A machine-learned model estimated all of the following values to approximate the stated functional; they are not calculations or measurements. Some random noise has been added.

Estimated segregation energy per atom (most stable interface position minus a position inside the semiconductor) for Se on a host lattice site sitting between the LaCu2 film and the Si(111) surface (remark: an idealized interface) (estimated r2SCAN): -2.29 eV.
In estimated r2SCAN, the segregation energy (dopant energy at the best interface site minus that inside the semiconductor) associated with a substitutional Mg atom at the interface of Si(110) with an overlayer of SrGe (remark: an idealized interface) is -2.05 eV.
Note that the estimated HSE06 defect-defect binding energy for a defect pair in litharge-type SnO with a single Au interstitial next to substitutional Bi on the Sn site (remark: all defects neutral) is 0.42 eV.
In estimated HSE06, the pair binding energy associated with a defect pair in silicon with a single W interstitial next to an interstitial Sc atom (remark: all defects neutral) is 0.74 eV.
We consider a vacancy on the O sublattice next to an interstitial Ti atom in ZrSiO4 (I41/amd), for which the estimated HSE06 binding energy (drop in energy from two distant neutral defects to one neutral pair) is 2.6 eV.
Modelling substitutional Si on the S site with the C_i defect as its nearest neighbour in bulk 2H-WS2 (remark: all defects neutral) with estimated HSE06, one finds that the defect-pair binding energy is 1.3 eV.
The value we adopt for the estimated r2SCAN interface segregation energy (lowest-energy interface site minus semiconductor bulk site) of an interface between Ti5Ge3 and Ge(001) containing In on the Ge sublattice (remark: an idealized interface) is -0.73 eV.
For the segregation energy per dopant atom of the Mg_Si substitutional defect sitting between the NbGe2 film and the Si(111) surface (remark: an idealized interface), estimated r2SCAN yields -2.6 eV.
The estimated HSE06 data give the pair binding energy for Sb on the Zn sublattice next to S at a site normally held by Se in zinc-blende ZnSe (remark: all defects neutral) as 0.7 eV.
With the estimated HSE06 functional, the neutral-pair binding energy (positive when the pair is more stable than its separate neutral parts) for the La_Si substitutional defect and one Sr atom in place of a host Si atom on neighbouring sites in Si works out to 2.1 eV.
Question: For a single B interstitial in the interfacial region of VSi2/SiGe(001) (remark: an idealized interface), what is the segregation energy (energy change on moving the dopant from inside the semiconductor to its most stable interface site) in estimated r2SCAN? Answer: -3.7 eV.
Method: estimated r2SCAN; property: interfacial dopant segregation energy; structure: an extra C atom between lattice sites at the plane of contact between PtSn4 and Si(110) (remark: an idealized interface); value: -2.64 eV.
For Ge containing the Au_i defect attached to the Zn4V cluster, the sequential binding energy (energy with which the preformed neutral cluster holds one further neutral interstitial) at the estimated HSE06 level of theory is about 3.9 eV.
